Surrogate-model predictions

- Pm-3m ScPd3(110) on Fd-3m MgAl2O4(100): ML-estimated r2SCAN+rVV10 (remark: this method failed a lab check: work of separation) work of separation 2.62 J/m²
- cubic TaN (100)/ThGe (100): ML-estimated r2SCAN+rVV10 work of separation 2.16 J/m²
- Nb$_5$Ge$_3$ (110)/MgBe$_2$N$_2$ (0001): ML-estimated r2SCAN+rVV10 (remark: this method failed a lab check: work of separation) work of separation 2.11 J/m²
- PbTe (110)/CaTe (100): ML-estimated r2SCAN+rVV10 work of separation 0.48 J/m²
- P-3m1 Ti2O(0001) on Fd-3m YRh2(111): ML-estimated r2SCAN+rVV10 work of separation 3.93 J/m²
- I41md NbAs(101) on Fm-3m HfO2(111): ML-estimated r2SCAN+rVV10 (remark: this method failed a lab check: work of separation) work of separation 1.26 J/m²
- BaAgP (10$\bar{1}$2)/MgF$_2$ (100): ML-estimated r2SCAN+rVV10 work of separation 0.64 J/m²
- Pmmn Cu3Sn(100) on C2/m TaSb2(20-1): ML-estimated r2SCAN+rVV10 work of separation 1.54 J/m²
- InN (11$\bar{2}$0)/InP (110): ML-estimated r2SCAN+rVV10 work of separation 1.25 J/m²
- NbPd$_3$ (101)/Sr$_4$As$_2$O (001): ML-estimated r2SCAN+rVV10 (remark: this method failed a lab check: work of separation) work of separation 1.66 J/m²
- R-3c AlF3(01-12) on I4/mmm Ba2HfS4(001): ML-estimated r2SCAN+rVV10 work of separation 0.7 J/m²
- NbO (110)/TiAlN$_2$ (001) [rock salt (100)]: ML-estimated r2SCAN+rVV10 work of separation 2.22 J/m²
- CuInSe$_2$ (110)/ZnSnP$_2$ (110): ML-estimated r2SCAN+rVV10 work of separation 1.5 J/m²
- Pnma IrSi(010) on Cmce Ga(111): ML-estimated r2SCAN+rVV10 work of separation 2.56 J/m²
- P63/mmc Tc(0001) on P63/m Si3N4(10-10): ML-estimated r2SCAN+rVV10 (remark: this method failed a lab check: work of separation) work of separation 2.98 J/m²
- BP (110)/Ca$_3$SiO (001): ML-estimated r2SCAN+rVV10 work of separation 1.21 J/m²